Estimates for ideal, clean interfaces

| Compound | Functional | Remark | Result |
|---|---|---|---|
| Pmn21 WTe2(001) on F-43m CuI(100) | estimated r2SCAN+rVV10 | this method failed a lab check: work of separation | work of separation (WoS) 0.31 J/m2 |
| Rh2S3(100)/InN(11-20) | estimated r2SCAN+rVV10 | - | work of separation (WoS) 1.8 J/m2 |
| P4132 Nb3Al2C(100) on Pbca HfO2(001) | estimated r2SCAN+rVV10 | this method failed a lab check: work of separation | work of separation (WoS) 2.31 J/m2 |
| Be(0001) on N-ended TaN(0001) (tungsten carbide structure) | estimated r2SCAN+rVV10 | this method has passed no lab check, and failed one on pairs that react | interfacial cleavage energy 4.31 J/m2 |
| Ru5Si3(100)/Nb2C(100) | estimated r2SCAN+rVV10 | - | work of separation (WoS) 4.96 J/m2 |
| cubic CdSe(100)/SnF3(100) | estimated r2SCAN+rVV10 | - | work of separation (WoS) 0.53 J/m2 |
| LaVO4(010)/YOF(0001) | estimated r2SCAN+rVV10 | - | work of separation (WoS) 0.58 J/m2 |
| CeO2(111) (fluorite type) with a Hf(0001) overlayer | estimated r2SCAN+rVV10 | this method failed a lab check: a work of adhesion's change between two substrates | interfacial cleavage energy 3.42 J/m2 |
| Fm-3m LaP(100) on Fm-3m HfO2(111) | estimated r2SCAN+rVV10 | - | work of separation (WoS) 0.74 J/m2 |
| YPo(100)/AgYTe2(001) | estimated r2SCAN+rVV10 | this method failed a lab check: work of separation | work of separation (WoS) 0.44 J/m2 |
| BeO(11-20)/Ca2Si(100) | estimated r2SCAN+rVV10 | - | work of separation (WoS) 0.58 J/m2 |
| V5Si3(110)/Nb4O5(100) | estimated r2SCAN+rVV10 | - | work of separation (WoS) 4.09 J/m2 |
| MoO2(100) (tugarinovite type) with a Zn(0001) overlayer | estimated r2SCAN+rVV10 | this method has passed no lab check, and failed one on pairs that react | interfacial cleavage energy 0.76 J/m2 |
| LiPb(01-12)/tetragonal MoO2(001) | estimated r2SCAN+rVV10 | - | work of separation (WoS) 1.42 J/m2 |
| BiTi8O7(010)/OsAl2(110) | estimated r2SCAN+rVV10 | this method failed a lab check: work of separation | work of separation (WoS) 2.41 J/m2 |
| Te2O5(001)/LaGaO3(110) | estimated r2SCAN+rVV10 | - | work of separation (WoS) 1.59 J/m2 |
| NbAs(103)/KErS2(0001) | estimated r2SCAN+rVV10 | this method failed a lab check: work of separation | work of separation (WoS) 0.31 J/m2 |
| Pm-3m TbZn(100) on P42/nmc ZrO2(001) | estimated r2SCAN+rVV10 | this method failed a lab check: work of separation | work of separation (WoS) 2.69 J/m2 |
| FeNi3(110)/LiAlGe(110) | estimated r2SCAN+rVV10 | this method failed a lab check: work of separation | work of separation (WoS) 3.32 J/m2 |
| YGe(010)/IrO2(100) | estimated r2SCAN+rVV10 | - | work of separation (WoS) 4.2 J/m2 |
| NiTiO3(0001)/SrGeTeO6(0001) | estimated r2SCAN+rVV10 | - | work of separation (WoS) 1.57 J/m2 |
| Hf2Ge(112)/CoSi(111) | estimated r2SCAN+rVV10 | - | work of separation (WoS) 4.22 J/m2 |
| O-ended PtCoO2(01−11) (delafossite type) with a Sc(0001) overlayer | estimated r2SCAN+rVV10 | this method has passed no lab check, and failed one on pairs that react | interfacial cleavage energy 5.15 J/m2 |
| TiRu(100)/ErMg(110) | estimated r2SCAN+rVV10 | - | work of separation (WoS) 3.92 J/m2 |